Within ML-r2SCAN with HSE06 band edges, a zirconium-for-yttrium substitution in Y2Ba3O6 (I4/mmm, no. 139) (remark: further charges may be stable) is found to have a (-/0) defect level above the top of the valence band of 3.86 eV.

The copper interstitial in RhGeTe3 (R-3, no. 148) was studied in ML-r2SCAN+rVV10 with HSE06 band edges (remark: further charges may be stable), where its (-/0) defect level above the top of the valence band equals 0.63 eV.

A vacant phosphorus site in Al2Ga3P3S3 (Pmm2, no. 25) was studied in ML-r2SCAN with HSE06 band edges (remark: further charges may be stable), where its (-/0) defect level above the top of the valence band equals 1.28 eV.

Within ML-r2SCAN with HSE06 band edges, Li on Mg's site in MgO (F-43m) (remark: further charges may be stable) is found to have a (-/0) defect level above the top of the valence band of 1.92 eV.

Within ML-r2SCAN with HSE06 band edges, the hydrogen interstitial in Mo5Bi14O36 (C2, no. 5) (remark: further charges may be stable) is found to have a (-/0) defect level above the top of the valence band of 3.22 eV.

Within ML-r2SCAN+rVV10 with HSE06 band edges, a nitrogen-for-sulfur substitution in InGeS (P-3m1, no. 164) (remark: further charges may be stable) is found to have a (-/0) defect level above the top of the valence band of 0.12 eV.

Br on O's site in MoO2 (P63/mmc) was studied in ML-r2SCAN+rVV10 with HSE06 band edges (remark: further charges may be stable), where its (-/0) defect level above the top of the valence band equals 1.78 eV.

Within ML-HSE06 hybrid DFT, F on O's site in NiO2 (P-3m1) (remark: further charges may be stable) is found to have a (-/0) defect level above the top of the valence band of 1.70 eV.

Within ML-HSE06 hybrid DFT, a chromium-for-aluminum substitution in aluminum antimonide (AlSb) (P63mc, no. 186) (remark: further charges may be stable) is found to have a (-/0) defect level above the top of the valence band of 0.54 eV.

A vacant rubidium site in SmRbSiS4 (P212121, no. 19) was studied in ML-r2SCAN+rVV10 with HSE06 band edges (remark: further charges may be stable; 4f levels left out), where its (-/0) defect level above the top of the valence band equals 0.72 eV.

A magnesium-for-erbium substitution in ErBiTe3 (R3m, no. 160) was studied in ML-HSE06 hybrid DFT (remark: further charges may be stable; 4f levels left out), where its (-/0) defect level above the top of the valence band equals 0.00 eV.

Within ML-HSE06 hybrid DFT, a lithium-for-mercury substitution in aktashite (Hg3Cu6As4S12) (remark: further charges may be stable) is found to have a (-/0) defect level above the top of the valence band of 0.05 eV.